Machine-learning estimates, not calculations

formula	symmetry	case	functional	remark	result
rutile SnO₂	-	defect pair of an Al-on-Sn substitution and a Si-on-Sn substitution	ML-estimated DFT-HSE06	shallow levels aren't counted	ε(0/-) − E_v 1.2 eV
InP	-	defect pair of an Y-on-In substitution and the H interstitial	ML-predicted DFT-HSE06	-	E_b (E_F at the VBM, positive = bound) 0.22 eV
4H-SiC	P63mc	Ge on Si's site next to interstitial H	ML-estimated DFT-HSE06	-	E_b (Ge_Si⁰ + Hᵢ⁺ -> (Ge_Si-Hᵢ)⁺, positive = bound) 0.14 eV
diamond (C)	-	defect pair of a substitutional B impurity and the Mn interstitial	ML-predicted DFT-HSE06	-	E_b (neutral defects, positive = bound) 5.64 eV
wurtzite GaN	P63mc	Hf on Ga's site next to N on Ga's site	ML-estimated DFT-HSE06	-	E_b (Hf_Ga⁺ + N_Ga⁻ -> (Hf_Ga-N_Ga)⁰, positive = bound) 1.34 eV
Al	-	vacancy-assisted diffusion of substitutional Lu on Al sites	estimated DFT-r2SCAN	-	migration barrier 1.47 eV
SiGe	F-43m	Zr migration by the interstitial mechanism, ordered zinc-blende, charge +4	estimated DFT-r2SCAN	-	migration barrier 1.93 eV
α-quartz GeO₂	P3₁21	interstitial Bi (Biᵢ) diffusion, q=+1	ML-predicted DFT-r2SCAN	-	migration barrier 0.89 eV
ZnO	-	defect pair of a C-on-O substitution and a C-on-O substitution	ML-estimated DFT-HSE06	shallow levels aren't counted	ε(0/-) − E_v 2.46 eV
Si	Fd-3m	Nb migration by the interstitial mechanism, diamond-cubic, charge +3	surrogate DFT-r2SCAN	-	migration barrier 1.7 eV
polar orthorhombic HfO₂	Pca2₁	interstitial As (Asᵢ) diffusion, q=+1	surrogate DFT-r2SCAN	-	migration barrier 1.2 eV
monoclinic ZrO2	P21/c	Si on Zr's site next to interstitial Co	ML-estimated DFT-HSE06	shallow levels aren't counted	E_c − ε(4+/3+) 5.18 eV